{"compound": "Ca3NiGe5O14", "space_group": "P321", "method": "ML-r2SCAN", "ε(0)": 14.1}